These calculated values have been blurred a little, so none is exact

When a nearest-neighbor pair of interstitial N and Sn substituting for Hf in monoclinic HfO2 (P21/c) is calculated with approximate HSE06, the 0/-1 level, VBM-referenced is 2.01 eV.
When the Y_Al-Zn_Al complex in α-Al2O3 is calculated with approximate HSE06, the 0/-1 level, VBM-referenced is 1.16 eV.
We ran approximate HSE06 on the first-neighbour pair formed by an empty N lattice site and substitutional Si on the Ga site in wurtzite GaN (P63mc) and found that its (+1/0) level measured from the valence band maximum is 2.61 eV.
We ran approximate HSE06 on the Y_Zr-H_i complex in HfZrO4 (Pc) (an ordered alloy) and found that its transition level for +1/0 relative to the VBM is 0.81 eV.
When a complex of a Sc atom occupying a Zr site and Si replacing a Zr atom in monoclinic ZrO2 (P21/c) is calculated with approximate HSE06 (remark: some electrons of Sc_Zr–Si_Zr(-2) may be the host's own; some electrons of Sc_Zr–Si_Zr(-3) may be the host's own), the -2/-3 level relative to the VBM is 5.2 eV.
We ran approximate HSE06 on an O_C substitution in 4H-SiC (P63mc) and found that its +2/+1 thermodynamic level (from VBM) is 2.32 eV.
When a C_O substitution next to a Li_i interstitial in β-Ga2O3 is calculated with approximate HSE06, the transition level for +1/-1 relative to the VBM is 3.23 eV.
We ran approximate HSE06 on S substituting for N paired with Zn at an Al site in wurtzite AlN and found that its transition level for +1/0 relative to the VBM is 0.3 eV.